Q: What does ML-DFT-r2SCAN give for Rh2CuSn (I4/mmm, no. 139)?
A: The transverse sound velocity is 2.55 km/s.

Task: estimate the ML-DFT-r2SCAN result for LaNb6CoC4 (Cc, no. 9).
Answer: transverse sound velocity 3.43 km/s

Task: estimate the ML-DFT-r2SCAN result for SrThN2 (R-3m).
Answer: transverse sound velocity 2.97 km/s

Q: What does ML-r2SCAN+rVV10 give for B18H16S2 (P21/c, no. 14)?
A: The transverse sound velocity is 1.98 km/s.

Q: What does ML-DFT-r2SCAN give for W3Al4Zr2 (C2, no. 5)?
A: The transverse sound velocity is 3.11 km/s.

Task: estimate the ML-DFT-r2SCAN result for Cd2Ag3TaO6 (C2/m, no. 12).
Answer: transverse sound velocity 1.80 km/s

Q: What does ML-DFT-r2SCAN give for Ni6GaPd (P4/mmm, no. 123)?
A: The transverse sound velocity is 2.91 km/s.

Q: What does ML-DFT-r2SCAN give for ScRh3B2 (P-62m, no. 189)?
A: The transverse sound velocity is 3.61 km/s.

Task: estimate the ML-r2SCAN+rVV10 result for Ta8Mo (I4/mmm, no. 139).
Answer: transverse sound velocity 2.04 km/s

Q: What does ML-r2SCAN+U give for SrAlCr2O8 (P-3)?
A: The transverse sound velocity is 3.13 km/s.

Task: estimate the ML-DFT-r2SCAN result for YZnAsSe (R-3m, no. 166).
Answer: transverse sound velocity 1.97 km/s

Q: What does ML-DFT-r2SCAN give for Tb2Co2Al (Immm)?
A: The transverse sound velocity is 1.96 km/s.